Estimates for ideal, clean interfaces

With surrogate r2SCAN+rVV10, we obtain for cubic AcH₂(111) on cubic PtAl(100) a W_sep of 2.09 J m⁻².